Machine-learning estimates, not calculations

Ca (111) on zinc blende-structured SiC (110) was studied in ML-estimated r²SCAN+rVV10 (remark: this method failed its lab check), where its work of separation equals 2.35 J/m². Within ML-estimated r²SCAN+rVV10, the cubic LaSb (100)/cubic ScSb (100) interface is found to have a work of separation of 0.75 J/m². the orthorhombic V6Si5 (011)/cubic LaRu2 (110) interface was studied in ML-estimated r²SCAN+rVV10, where its work of separation equals 4.23 J/m². Within ML-estimated r²SCAN+rVV10, Fm-3m TaC(100) on Pm-3m CsBr(110) (remark: this method failed a lab check: work of separation) is found to have a work of separation of 0.48 J/m². Within ML-estimated r²SCAN+rVV10, the fcc Cu (100)/cubic SrTiO3 (110) interface (remark: this method failed a lab check: work of separation) is found to have a work of separation of 1.06 J/m². Pm-3m Ni3Si(110) on P213 RuSi(110) was studied in ML-estimated r²SCAN+rVV10 (remark: this method failed a lab check: work of separation), where its work of separation equals 4.98 J/m². Within ML-estimated r²SCAN+rVV10, the cubic CdSe (111)A/rhombohedral B (10-11) interface is found to have a work of separation of 1.58 J/m². Within ML-estimated r²SCAN+rVV10, the cubic InP (110)/orthorhombic Sr2Ta2O7 (010) interface is found to have a work of separation of 0.8 J/m². Within ML-estimated r²SCAN+rVV10, the fcc Co (100)/trigonal SrMg2N2 (10-11) interface (remark: this method failed a lab check: work of separation) is found to have a work of separation of 0.94 J/m². Within ML-estimated r²SCAN+rVV10, Im-3m Nb(110) on Pnma CsPbBr3(010) (remark: this method failed a lab check: work of separation) is found to have a work of separation of 1.64 J/m². Within ML-estimated r²SCAN+rVV10, the fcc Ag (110)/tetragonal Ta3B2 (110) interface is found to have a work of separation of 2.89 J/m². Pnma PdGe(111) on Pm-3m LaSn3(100) was studied in ML-estimated r²SCAN+rVV10, where its work of separation equals 2.14 J/m².